Estimated by a model fitted to DFT

| Compound | Space group | Case | Functional | Result |
|---|---|---|---|---|
| AlN (aluminum nitride) | - | substitutional Ta impurity at the Al site paired with interstitial Fe | surrogate HSE | Eb (isolated defects minus complex) for Fermi energy at mid-gap -0.12 eV |
| beta-gallium oxide | C2/m, no. 12 | substitutional Li impurity at the Ga site paired with interstitial C | surrogate HSE | Eb (isolated defects minus complex) for neutral pair from neutral constituents 5.69 eV |
| 2H-tungsten diselenide | P6₃/mmc, no. 194 | substitutional C impurity at the Se site paired with a substitutional Ni impurity at the W site | estimated HSE | Eb (isolated defects minus complex) for C_Se⁰ + Ni_W⁰ → (C_Se–Ni_W)⁰ 0.34 eV |
| Si (silicon) | - | interstitial Cu paired with interstitial Li | surrogate HSE | Eb (isolated defects minus complex) for neutral pair from neutral constituents 0.41 eV |
| alpha-alumina | R-3c, no. 167 | substitutional P impurity at the O site paired with interstitial Cl | ML-estimated HSE | Eb (isolated defects minus complex) for P_O⁻¹ + Clᵢ⁻¹ → (P_O–Clᵢ)⁻² 0.32 eV |
| ordered Hf₀.₅Zr₀.₅O₂ | Pc, no. 7 | substitutional Be impurity at the Hf site paired with a substitutional Ti impurity at the Hf site, ordered alloy | ML-HSE | Eb (isolated defects minus complex) for Be_Hf⁻² + Ti_Hf⁰ → (Be_Hf–Ti_Hf)⁻² 0.3 eV |
| monoclinic zirconia | P2₁/c, no. 14 | substitutional Cl impurity at the O site paired with a substitutional In impurity at the Zr site | estimated HSE | Eb (isolated defects minus complex) for Fermi level at the host's own trapped hole's level 1.16 eV |
| bixbyite indium oxide | Ia-3, no. 206 | substitutional N impurity at the O site paired with a substitutional Ti impurity at the In site | estimated HSE | Eb (isolated defects minus complex) for N_O⁻¹ + Ti_In⁺¹ → (N_O–Ti_In)⁰ 0.55 eV |